Rough figures, taken from calculations and perturbed at random

Calculations on a single Nb atom replacing Hf as a nearest neighbour of the S_O substitutional defect in monoclinic HfO2 with approximate HSE06 (remark: a level of Nb_Hf–S_O may be missing) yield a transition level above valence band (+1/0) of 4.07 eV.
With approximate HSE06, we obtain for beryllium in place of one gallium atom next to phosphorus replacing a nitrogen atom in wurtzite GaN (remark: Be_Ga–P_N can rearrange into a lower defect) a +1/0 thermodynamic level (from VBM) of 1.13 eV.
Calculations on F on O's site next to Zr on La's site in hexagonal La2O3 (P-3m1) with approximate HSE06 yield a thermodynamic charge transition level (+2/+1) from the valence band of 4.55 eV.
Calculations on silicon on the gallium site paired with the gallium vacancy in β-Ga2O3 with approximate HSE06 (remark: Si_Ga–v_Ga(+2) can rearrange into a lower defect; the host may rearrange around Si_Ga–v_Ga(+2); the host may rearrange around Si_Ga–v_Ga(+1); Si_Ga–v_Ga can rearrange into a lower defect) yield a +2/+1 thermodynamic level (from VBM) of 0.33 eV.
Calculations on a complex of Mg replacing a Si atom and substitutional Mg on the Si sublattice in 4H-SiC with approximate HSE06 (remark: Mg_Si–Mg_Si can rearrange into a lower defect) yield a location of ε(0/-1) above the valence band edge of 0.88 eV.
Calculations on the 1NN complex of a single La atom replacing Zr with Si occupying one Zr site in monoclinic ZrO2 with approximate HSE06 yield a transition level above valence band (0/-1) of 0.84 eV.
Calculations on a complex of carbon replacing a nitrogen atom and zirconium in place of one aluminum atom in w-AlN with approximate HSE06 (remark: C_N–Zr_Al(+4) may not be converged) yield a +4/+3 thermodynamic level (from VBM) of -0.33 eV.
With approximate HSE06, we obtain for a nearest-neighbor pair of a vacant In site and F in place of one O atom in bixbyite In2O3 (Ia-3) (remark: the host may rearrange around F_O–v_In(+2); the host may rearrange around F_O–v_In(+1)) a E(+2/+1) − E_VBM of 0.57 eV.